Estimated by a model fitted to DFT

Within ML-HSE06, In on Si's site next to Mg on Si's site in 4H-SiC (P63mc) is found to have a binding energy Eb (Fermi energy at the conduction band edge, positive means attraction) of -0.96 eV.
A defect pair of N in an interstitial position and Ba on the Hf site in monoclinic HfO2 (P21/c) was studied in estimated HSE06, where its binding energy Eb ((Ba_Hf-N_i)× formed from Ba_Hf′′ + N_i••, positive means attraction) equals 1.86 eV.
A defect pair of Si on the Hf site and C on the Hf site in monoclinic HfZrO4 (Pc) (compositionally ordered alloy) was studied in ML-predicted HSE06, where its binding energy Eb ((C_Hf-Si_Hf)′′′′ formed from C_Hf′′ + Si_Hf′′, positive means attraction) equals 1 eV.
Within ML-HSE06, a defect pair of a N self-interstitial and Y on the Ga site in wurtzite GaN (P63mc) (remark: shallow levels aren't counted) is found to have a (+1/0) thermodynamic transition level above the valence band edge of 1.71 eV.
Within estimated HSE06, a defect pair of a C self-interstitial and a substitutional F atom in cubic diamond (C) (remark: shallow levels aren't counted) is found to have a (+2/+1) thermodynamic transition level above the valence band edge of 0.07 eV.
A defect pair of Mn in an interstitial position and a substitutional C atom in diamond cubic Si was studied in surrogate HSE06 (remark: shallow levels aren't counted), where its (+2/+1) thermodynamic transition level above the valence band edge equals 0.25 eV.
A defect pair of Be in an interstitial position and C on the Al site in corundum (Al2O3) was studied in ML-predicted HSE06 (remark: shallow levels aren't counted), where its (-1/-2) thermodynamic transition level above the valence band edge equals 6.33 eV.
Within ML-predicted HSE06, a defect pair of a Zr vacancy and a Zr vacancy in monoclinic ZrO2 (P21/c) is found to have a binding energy Eb ((V_Zr-V_Zr)′ formed from V_Zr′ + V_Zr×, positive means attraction) of 1.31 eV.
Within surrogate HSE06, a defect pair of a N vacancy and Ba on the Al site in w-AlN (remark: shallow levels aren't counted) is found to have a (+1/0) thermodynamic transition level above the valence band edge of 2.03 eV.
Within surrogate HSE06, a defect pair of an O self-interstitial and Sb on the Si site in α-quartz SiO2 (remark: shallow levels aren't counted) is found to have a (-1/-3) thermodynamic transition level below the conduction band edge of 0.71 eV.
B migration by the vacancy mechanism in GaP (F-43m) (zinc-blende, on Ga's site, paired with a vacancy of Ga, charge -3) was studied in ML-predicted HSE06, where its migration barrier equals 2.42 eV.
A defect pair of S on the N site and Al on the Si site in beta-Si3N4 was studied in ML-HSE06, where its binding energy Eb (neutral defects, positive means attraction) equals 4.89 eV.